# Predictions of a model fitted to DFT for possibly hypothetical materials (not calculations)

tetragonal BaO₂ [I4/mmm, no. 139], F_O defect; ML-DD-RSH-CAM (remark: further charges may be stable); acceptor ionization energy (0/-1) 2.68 eV
rhombohedral HgZnS₂ [R3m, no. 160], Zn_S defect; ML-DD-RSH-CAM (remark: further charges may be stable); acceptor ionization energy (0/-1) 1.92 eV
monoclinic Sr₂P₂S₆ [P2₁/c, no. 14], Al_S defect; ML-HSE06 (remark: further charges may be stable); acceptor ionization energy (0/-1) 2.55 eV
tetragonal ZnSiAs₂ [I4̄2d, no. 122], Cr_Zn defect; ML-HSE06 (remark: further charges may be stable); acceptor ionization energy (0/-1) 1.13 eV